Predictions of a model fitted to DFT for known or invented materials (not simulated directly).

When Si$_{0.18}$Sb$_{0.11}$Te$_{0.61}$Se$_{0.1}$ glass is calculated with an ML model of a learned potential, the ρ$_{mass}$ is 4.81 g cm⁻³. We ran an ML model of a learned potential on amorphous Ge27S59Se14 and found that its ρ$_{mass}$ is 2.62 g cm⁻³. We ran an ML model of a learned potential on amorphous Ge21Ga19Sb6S54 and found that its ρ$_{mass}$ is 3.59 g cm⁻³. We ran an ML model of a learned potential on Ga$_{0.1}$Ge$_{0.08}$Te$_{0.7}$S$_{0.12}$ glass and found that its ρ$_{mass}$ is 5.21 g cm⁻³. When Ge$_{0.05}$Sb$_{0.26}$Te$_{0.3}$Se$_{0.39}$ glass is calculated with an ML model of a learned potential, the ρ$_{mass}$ is 5.32 g cm⁻³. We ran an ML model of a learned potential on amorphous Si72Al20Y8 oxynitride with 17% N and found that its ρ$_{mass}$ is 2.72 g cm⁻³. When SiMgTiO$_{x}$N$_{y}$ glass (Si:Mg:Ti = 86:9:5, O:N = 80:20) is calculated with an ML model of a learned potential, the ρ$_{mass}$ is 2.49 g cm⁻³. When amorphous Al45Y41Si9Ti5 oxide is calculated with an ML model of a learned potential, the ρ$_{mass}$ is 3.94 g cm⁻³. When SiAlScO$_{x}$N$_{y}$ glass (Si:Al:Sc = 55:41:4, O:N = 84:16) is calculated with an ML model of a learned potential, the ρ$_{mass}$ is 2.65 g cm⁻³. When amorphous Sb30As14Se56 is calculated with an ML model of a learned potential, the ρ$_{mass}$ is 4.96 g cm⁻³. We ran an ML model of a learned potential on As$_{0.23}$Te$_{0.1}$Se$_{0.29}$S$_{0.38}$ glass and found that its ρ$_{mass}$ is 3.67 g cm⁻³. We ran an ML model of a learned potential on MgSiO$_{x}$N$_{y}$ glass (Mg:Si = 53:47, O:N = 76:24) and found that its ρ$_{mass}$ is 2.78 g cm⁻³. When amorphous Si69Al18Y13 oxide is calculated with an ML model of a learned potential, the ρ$_{mass}$ is 2.64 g cm⁻³. We ran an ML model of a learned potential on SiSrO$_{x}$N$_{y}$ glass (Si:Sr = 89:11, O:N = 65:35) and found that its ρ$_{mass}$ is 2.82 g cm⁻³. We ran an ML model of a learned potential on Ge$_{0.03}$Si$_{0.03}$Te$_{0.12}$Se$_{0.82}$ glass and found that its ρ$_{mass}$ is 4.24 g cm⁻³. When amorphous Si38Sc26Al24Ti12 oxynitride with 25% N is calculated with an ML model of a learned potential, the ρ$_{mass}$ is 3.12 g cm⁻³. When Si$_{0.41}$Y$_{0.33}$La$_{0.26}$O$_{1.705}$ glass is calculated with an ML model of a learned potential, the ρ$_{mass}$ is 4.52 g cm⁻³. When Si$_{0.52}$Y$_{0.27}$Al$_{0.21}$O$_{1.76}$ glass is calculated with an ML model of a learned potential, the ρ$_{mass}$ is 3.18 g cm⁻³. When amorphous As64Al28Sc8 oxynitride with 12% N is calculated with an ML model of a learned potential, the ρ$_{mass}$ is 3.66 g cm⁻³. We ran an ML model of a learned potential on amorphous Ge21Sb16Ga10Se53 and found that its ρ$_{mass}$ is 4.91 g cm⁻³. When Si$_{0.85}$Ta$_{0.08}$La$_{0.07}$O$_{2.005}$ glass is calculated with an ML model of a learned potential, the ρ$_{mass}$ is 2.84 g cm⁻³. We ran an ML model of a learned potential on Si$_{0.48}$Al$_{0.45}$La$_{0.07}$O$_{1.74}$ glass and found that its ρ$_{mass}$ is 2.78 g cm⁻³. When amorphous Si67Sr31La2 oxide is calculated with an ML model of a learned potential, the ρ$_{mass}$ is 3.10 g cm⁻³. When amorphous Ge35As9S56 is calculated with an ML model of a learned potential, the ρ$_{mass}$ is 3.15 g cm⁻³. We ran an ML model of a learned potential on Ge$_{0.14}$Sb$_{0.24}$Te$_{0.18}$Se$_{0.44}$ glass and found that its ρ$_{mass}$ is 4.97 g cm⁻³. We ran an ML model of a learned potential on Si$_{0.08}$As$_{0.1}$Se$_{0.82}$ glass and found that its ρ$_{mass}$ is 3.88 g cm⁻³. When amorphous Al59As41 oxynitride with 19% N is calculated with an ML model of a learned potential, the ρ$_{mass}$ is 3.53 g cm⁻³. We ran an ML model of a learned potential on Si$_{0.56}$La$_{0.28}$Mg$_{0.16}$O$_{1.7}$ glass and found that its ρ$_{mass}$ is 3.72 g cm⁻³. When Ge$_{0.21}$Te$_{0.17}$Se$_{0.62}$ glass is calculated with an ML model of a learned potential, the ρ$_{mass}$ is 4.30 g cm⁻³. We ran an ML model of a learned potential on amorphous Ge51Te49 and found that its ρ$_{mass}$ is 5.35 g cm⁻³. When AlSrO$_{x}$N$_{y}$ glass (Al:Sr = 91:9, O:N = 61:39) is calculated with an ML model of a learned potential, the ρ$_{mass}$ is 3.18 g cm⁻³. When SiLaYOxNy glass (Si:La:Y = 61:30:9, O:N = 64:36) is calculated with an ML model of a learned potential, the ρ$_{mass}$ is 4.29 g cm⁻³.